Estimates for ideal, clean interfaces

Compound, Functional, Remark, Work of separation [J/m²]
aluminum(111) grown on CuMnAs(100), estimated r2SCAN+rVV10, -, 2.1
niobium(110) grown on cubic cadmium sulfide (111)A, estimated r2SCAN+rVV10, this method failed a lab check: work of separation, 2.7
MnPd(001) grown on Cr5B3(001), estimated r2SCAN+rVV10, -, 5.8
hexagonal lanthanum(0001) grown on KLaO2(0001), estimated r2SCAN+rVV10, this method failed a lab check: work of separation, 0.3
I4/mmm NbGa3(101) on Fm-3m PtSn2(111), estimated r2SCAN+rVV10, -, 1.9
P42/nmc Nb4O5(100) on P4/mmm MnIr(110), estimated r2SCAN+rVV10, -, 3.5
Nb3Al2C(100) grown on titanium monosilicide (210), estimated r2SCAN+rVV10, -, 3.4
sodium(110)–Ta-ended Ta2AlC(0001) interface, estimated r2SCAN+rVV10, "this method has passed no lab check, and failed one on pairs that react", 1.5
YRh2(100) grown on PtIn2(111), estimated r2SCAN+rVV10, -, 2.7
platinum silicide (011) grown on Ti2Se(010), estimated r2SCAN+rVV10, -, 3
iridium trifluoride (01-12) grown on gallium fluoride (01-12), estimated r2SCAN+rVV10, -, 2.2
P63/mmc Ti3AlC2(0001) on I41/amd NbBO4(110), estimated r2SCAN+rVV10, this method failed a lab check: work of separation, 3.8